Predictions of a model fitted to DFT for possibly hypothetical materials (not simulated directly)

potassium gallium bismuth antimonide (KGaBiSb3) (space group #62) | ML-HSE06 hybrid DFT | electronic contribution to the dielectric constant 14